ML estimates for materials that may not exist

- PbPtS [P213], (210) surface: ML-r2SCAN meta-GGA ionization potential 4.62 eV
- Ag8Mg16Ga7SnPS31 [Cm], (001) surface: ML-r2SCAN meta-GGA ionization potential 5.55 eV
- (10-2) Bi2Te3 surface [#11]: ML-r²SCAN+rVV10 ionization potential 5.32 eV
- (10-1) KBiCd2Te4 surface [#4]: ML-r²SCAN+rVV10 ionization potential 4.96 eV